Predictions of a model fitted to DFT for real and hypothetical materials (not simulated directly)

Q: What does ML-r2SCAN+rVV10 give for Sb2Te3 monolayer contacted by Mo(110)?
A: The work of adhesion W_adh for rigid separation is 2.92 J/m^2.

Task: estimate the ML-r2SCAN+rVV10 result for C4H12CaO10 (space group P-1).
Answer: electron band mass 6.5 m_0

Q: What does ML-r2SCAN give for a-ZrO2 with a LaSr overlayer (remark: a learned potential made the glass)?
A: The work of adhesion Wad for rigid separation is 3.36 J/m^2.

Q: What does ML-r2SCAN+rVV10 give for the (301) facet of TaTiSb (space group I4/mmm)?
A: The WF is 4.17 eV.

Task: estimate the ML-HSE06 result for the (010) surface of Al2SrS4 (space group Cccm) (from the bulk band edges).
Answer: VBM depth below vacuum 5.07 eV

Q: What does ML-r2SCAN+rVV10 give for Pd5As3 (space group Ama2)?
A: The compression modulus is 145 GPa.

Q: What does ML-r2SCAN give for BaPdSn (space group P213)?
A: The shear modulus is 15.6 GPa.

Task: estimate the ML-r2SCAN result for In2Mg3B2 (space group R-3m).
Answer: compression modulus 66 GPa